Machine-learning estimates, not calculations

CuAu-I ordered InGaAs2, iodine atom occupying an arsenic site next to tungsten replacing a gallium atom, an ordered alloy by surrogate HSE06 (remark: shallow levels aren't counted) -> transition level above valence band (+3/+2) 0.34 eV
Si2N2O (Cmc21), interstitially diffusing C [0], orthorhombic by estimated r2SCAN -> long-range migration barrier 1.23 eV
C (Fd-3m), N_C-Cr_i pair by estimated HSE06 -> binding energy of the -1 complex 3.47 eV
HfSiO4 (I41/amd), vacancy-mediated tellurium diffusion, zircon-type, on O's site, paired with a vacancy of O, charge 0 by ML-estimated r2SCAN -> kinetic barrier to long-range diffusion 4.36 eV
alpha-quartz SiO2, nearest-neighbour pair of the As-on-O substitution and P on the Si sublattice by surrogate HSE06 -> association energy for As_O(0) + P_Si(+1) → As_O–P_Si(+1) 0.79 eV
wurtzite AlN, complex of Ge substituting for Al and a Ta_Al substitution by ML-estimated HSE06 -> pair binding energy at total charge 0 1.6 eV
HfZrO4 (Pc), complex of an Al_Zr substitution and a Zr vacancy, an ordered alloy by ML-estimated HSE06 (remark: shallow levels aren't counted) -> -3/-5 level, VBM-referenced 2.22 eV
α-Al2O3, nearest-neighbour configuration of the C-on-O substitution and one Sc atom in place of a host Al atom by estimated HSE06 (remark: shallow levels aren't counted) -> (+3/+2) level measured from the valence band maximum 2.22 eV
monoclinic HfO2, sodium on the hafnium site paired with a Ni_i interstitial by estimated HSE06 (remark: shallow levels aren't counted) -> thermodynamic -1/-2 level above the valence band 3.08 eV
4H-SiC (P63mc), nearest-neighbor pair of a Li atom at an interstitial site and interstitial C by ML-predicted HSE06 -> complex binding energy for total charge 0 1.93 eV
bixbyite In2O3 (Ia-3), nearest-neighbour pair of Si substituting for In and one Se atom in place of a host O atom by estimated HSE06 -> binding energy when E_F lies at the conduction band's bottom 0.65 eV
ZrSiO4 (I41/amd), Cl_O + V_O complex in charge state +3, zircon-type by estimated HSE06 -> migration barrier 2.69 eV